amorphous Ni56Ir38P6; ML-r²SCAN (remark: a learned potential made the glass); formation energy 0.06 eV/atom
amorphous Ge29Te41Se30; ML-r²SCAN+rVV10 (remark: a learned potential made the glass); formation energy -0.05 eV/atom
non-crystalline Ta-Ga-Zn-O (cation ratio Ta:Ga:Zn = 91:5:4); ML-r²SCAN+rVV10 (remark: a learned potential made the glass); formation energy -2.95 eV/atom
amorphous Mg89Y5La6 oxynitride with 30% N; ML-r²SCAN+rVV10 (remark: a learned potential made the glass); formation energy -2.19 eV/atom
amorphous Bi63Pb18Nb13W6 oxide; ML-r²SCAN+rVV10 (remark: a learned potential made the glass); formation energy -1.65 eV/atom
non-crystalline Fe-N-Pb (39 at.% N and 16 at.% Pb, balance Fe); ML-r²SCAN (remark: a learned potential made the glass); formation energy 0.07 eV/atom
non-crystalline Se-Ge-As (31 at.% Ge and 23 at.% As, balance Se); ML-r²SCAN+rVV10 (remark: a learned potential made the glass); formation energy -0.09 eV/atom
amorphous Fe52Zr29Hf19 oxide; ML-r²SCAN+rVV10 (remark: a learned potential made the glass); formation energy -2.99 eV/atom
amorphous Fe62B18Co20; ML-r²SCAN (remark: a learned potential made the glass); formation energy 0.03 eV/atom
amorphous Zn70Sn25As5 oxide; ML-r²SCAN+rVV10 (remark: a learned potential made the glass); formation energy -1.64 eV/atom
amorphous O48B52 at 1.738 g/cm³; ML-r²SCAN+rVV10 (remark: a learned potential made the glass); formation energy -1.64 eV/atom
amorphous Zr55Ti27Bi18 oxide; ML-r²SCAN+rVV10 (remark: a learned potential made the glass); formation energy -3.22 eV/atom